# A fitted model's guesses (not simulated directly)

formula; functional; remark; ideal work of separation (W_sep) [J/m²]
Sr(001)/Li-terminated LiAlO2(101) (γ-LiAlO2 type); ML-r2SCAN+rVV10; this method failed a lab check; 0.73
Zn(0001)/CaO(001) (rock salt type); ML-r2SCAN+rVV10; this method failed a lab check; 0.75
CoAl(110)/ZrO2(111) (baddeleyite structure); ML-r2SCAN+rVV10; this method failed a lab check; 1.32
TiAl(101)/ZnWO4(010) (wolframite type); ML-r2SCAN+rVV10; this method failed a lab check; 1.75
Ag(111)/NaCl(001) (rock salt type); ML-r2SCAN+rVV10; this method failed a lab check; 0.37
CuPd(110) on Nb2C(01−12) (anti-CdI2 structure); ML-r2SCAN+rVV10; this method failed a lab check; 3.66
Cu(001) on Si-ended Ti3SiC2(0001) (312 MAX structure); ML-r2SCAN+rVV10; this method failed a lab check; 3.53
Pt3Sn(111)/ZrO2(100) (polar orthorhombic hafnia structure); ML-r2SCAN+rVV10; this method failed a lab check; 1.03